Machine-learning estimates, not calculations

We ran estimated r2SCAN+rVV10 on F-43m Li2AgSb(110) on F-43m AlAs(110) and found that its work of separation (WoS) is 0.75 J m⁻². We ran estimated r2SCAN+rVV10 on Cmmm BiTi8O7(010) on P63/mmc LaSeF(10-12) (remark: this method failed a lab check: work of separation) and found that its work of separation (WoS) is 0.96 J m⁻².